Properties predicted by machine learning for known or invented materials

Task: estimate the ML-r2SCAN result for P2 Sn1 (space group No. 65).
Answer: ħω_p 5.85 eV

Q: What does ML-r2SCAN with HSE06 band edges give for Zr₃In in contact with InGaP₂ (110) (remark: this method failed a lab check)?
A: The n-SBH is 0.75 eV.

Q: What does ML-r2SCAN+rVV10 give for Cu1 Ga1 P4 Sn2 (space group No. 82)?
A: The modulus of elasticity in shear is 45.8 GPa.

Q: What does ML-r2SCAN give for Al1 Ge1 Nd3(120) surface (space group No. 26)?
A: The vacuum work function is 3.14 eV.

Task: estimate the ML-r2SCAN result for As2 K2 Si1 (space group No. 72).
Answer: predicted band gap 1.37 eV

Q: What does ML-r2SCAN+rVV10 give for amorphous Se₀.₄₆Ge₀.₄₁Sb₀.₁Zn₀.₀₃ (remark: a learned potential made the glass)?
A: The volumetric mass density is 4.94 g/cm3.

Q: What does ML-r2SCAN give for Bi1 F5 Li2 (space group No. 141)?
A: The conduction-band effective mass is 1.13 m_0.

Q: What does ML-r2SCAN give for Ge1 Li7 N2 (space group No. 123)?
A: The bulk modulus K is 48.4 GPa.